Ta$_{36}$NaSi$_{17}$C$_{18}$ (P$\bar{6}$m2, no. 187), (10$\bar{1}$1) surface plane
functional: ML-DFT (r2SCAN)
surface energy γ: 2.3 J/m²

Ti$_2$InSnC (R3m, no. 160)
functional: ML-DFT (r2SCAN)
K$_0$: 115 GPa

BaSrMn$_2$O$_5$ (P4/mmm, no. 123), 300 K
functional: ML-r²SCAN+U
phonon thermal conductivity of the isotopically pure crystal: 9 W/(m·K)

CoSi(111) (P2$_1$3)/Mg$_3$P$_2$(110) (Ia$\bar{3}$) Schottky contact
functional: ML-r²SCAN+rVV10 with HSE06 band edges
remark: this method failed a lab check
n-SBH: 0.6 eV

Tl$_2$PuI$_4$Br$_2$ (P1, no. 1)
functional: ML-r²SCAN+rVV10
m$_h$*: 1.6 mₑ

Nd$_6$SnSi$_2$Te$_3$ (C2/m, no. 12)
functional: ML-r²SCAN+rVV10
free-carrier plasma frequency: 1.6 eV

HfMn$_2$ (Fd$\bar{3}$m, no. 227), (111) surface plane
functional: ML-DFT (r2SCAN)
work function: 3.5 eV

Ca$_3$Ru$_2$Ge$_2$N$_3$ (I4/mmm, no. 139)
functional: ML-DFT (r2SCAN)
modulus of rigidity: 64 GPa

KTaO$_3$/PbSn$_x$Ti$_{1-x}$O$_3$ (x = 0.5) heterostructure, strained to Sr$_{0.5}$Pb$_{0.5}$HfO$_3$ (001)
functional: an ML model of a dielectric-dependent hybrid with spin–orbit coupling
remark: this method failed a lab check
conduction band offset (second layer relative to the first layer): 0.2 eV

P-3c1 Mg4Nb2O9(0001) on I4/mmm SnF4(001)
functional: ML-r²SCAN+rVV10 with HSE06 band edges
valence band offset (film relative to the substrate): 4.7 eV

Ra$_2$AlTaO$_6$ (Fm$\bar{3}$m, no. 225)
functional: ML-r²SCAN+U
conduction-band effective mass: 1.2 mₑ

MgCu2-type BaPt$_2$
functional: ML-DFT (r2SCAN)
electrical resistivity at 300 K: 30 μΩ cm

Si0.4375Ge0.53125Sn0.03125/Si0.75Ge0.25 on Si(110)
functional: ML-HSE06 with spin–orbit coupling
remark: this method failed a lab check
valence band offset (first layer relative to the second layer): 0.4 eV

Sb$_2$O$_3$ (Ia$\bar{3}$, no. 206)
functional: ML-DFT (r2SCAN)
total (electronic + ionic) dielectric constant: 15

film of Be$_{0.7}$Hf$_{0.3}$O$_{1.3}$ on monolayer WS$_2$
functional: ML-r²SCAN with hybrid band edges
remark: a learned potential made the glass; this method failed a lab check
conduction band offset (insulator relative to the semiconductor): 2.7 eV

ordered Sn$_{0.5}$Ge$_{0.5}$S (Pm, no. 6), F substituting for S (F$_{S}$)
functional: an ML model of the study of a defect (r²SCAN+rVV10, against HSE06's band edges)
remark: further charges may be stable
defect formation energy (DFE) with E$_F$ at the center of the band gap, under defect-favoring growth conditions: 1.0 eV

Ba$_2$CaCrO$_6$ (Fm$\bar{3}$m, no. 225)
functional: ML-r²SCANh
high-frequency dielectric constant: 5.6

Y6Sc6AlGa5 (P-4m2)
functional: ML-DFT (r2SCAN)
free-carrier plasma frequency: 1.6 eV

WCrRhIr (Pmmm)
functional: ML-DFT (r2SCAN)
free-carrier plasma frequency: 5.6 eV

Na$_4$KCe$_3$O$_8$ (R$\bar{3}$m, no. 166)
functional: ML-r²SCAN+U
estimated energy band gap: 0.0 eV

(SiO$_2$)$_{0.67}$(CaO)$_{0.23}$(ZrO$_2$)$_{0.1}$ glass
functional: ML-r²SCAN with HSE06's shift
remark: a learned potential made the glass; this method failed a lab check
estimated Tauc gap: 6.0 eV

SrNiAuGa$_2$ (P4/nmm, no. 129)
functional: ML-DFT (r2SCAN)
free-carrier plasma frequency: 4.7 eV

Ge$_2$CrS$_3$ (C2/c, no. 15)
functional: ML-DFT (r2SCAN)
estimated energy band gap: 0.0 eV

Mn2NiRh5 (Pbam)
functional: ML-DFT (r2SCAN)
E$_{form}$: -0.2 eV/atom